Neural-network predictions for materials that may not exist:

ML-r2SCAN meta-GGA run on Tl2Ga4O9 (space group Pbam), at 300 K finished: frequency below which heat is carried (50%) = 44.5 cm-1
ML-r2SCAN meta-GGA run on RuZrO4 (space group I41md) finished: gap slope with pressure = -6 meV/GPa
ML-r2SCAN+rVV10 with HSE06 band edges run on F-43m ZnS(110)/I-42d MgGeAs2(100) junction finished: conduction offset (film less substrate) = 0.56 eV
ML-r2SCAN meta-GGA run on TaHfSi2 (space group P21/m) finished: daylight through a 10 nm film = 25.8 %
ML-r2SCAN+rVV10 run on BiSi2Te3 (space group P-3m1) finished: transverse sound speed = 1.65 km/s
ML-r2SCAN+rVV10 run on Zn2SeS (space group R3m) finished: hole mass (along c) = 1.73 m_e
ML-HSE06 hybrid DFT run on UPbMg2O6 (space group Fm-3m) finished: predicted least direct gap = 3.07 eV
ML-r2SCAN+rVV10 run on C16H14CaN2O4 (space group C2/c) finished: elastic constant (C44) = 6.1 GPa